Rough figures, taken from calculations and perturbed at random.

For selenium substituted for arsenic at the interface of In₀.₂₅Ga₀.₇₅As grown on GaAs(001) (sheet concentration of 1.56×10¹⁴ atoms/cm²), the segregation energy E_seg from the In₀.₂₅Ga₀.₇₅As interior at the approximate HSE06 level of theory is about 0.02 eV.
With the approximate r²SCAN functional, the migration energy barrier along the [0 1 0] direction for interstitial Sb (Sbᵢ) diffusion in gallium oxide Ga₂O₃ (#12, β-phase, +3 charge state) works out to about 0.87 eV.
What does approximate HSE06 give for the pair binding energy (positive if bound) for Fermi energy at the conduction band edge of the H–Zn complex (Hᵢ–Zn_Ga) in indium gallium zinc oxide InGaZnO₄ (#10, ordered arrangement of the alloy atoms)? 0.51 eV.
The approximate PBE0 value of the metastable charge-state transition level (1-/2-) referenced to the VBM for the O–O complex (O_N–O_N) in wurtzite AlN is about 5.52 eV.
Entry for migration of the F_O–V_O pair in HfSiO₄ (#141, zircon-type, +3 charge state) (remark: The guest and the vacancy have formal charges of one sign, so they may repel, and be kept together only by the definition; The r2SCAN search in 324 sites also met a path whose top is at only about 1.7 eV): approximate r²SCAN maximum saddle-point energy of jumps in which the solute moves = about 2.53 eV.
System: the F–F complex (F_O–F_O) in cubic Sc₂O₃ (#206); functional: approximate HSE06; charge-state transition level (1-/2-) referenced to the VBM: 5.86 eV.
The predicted lowest energy found relative to the nearest-neighbour configuration for defects 4.4 Å apart in charge state -2 for the Sc–B complex (Sc_Si–B_C) in 4H-SiC (remark: B_C–Sc_Si can rearrange into a lower defect), using approximate r²SCAN, is about -0.88 eV.
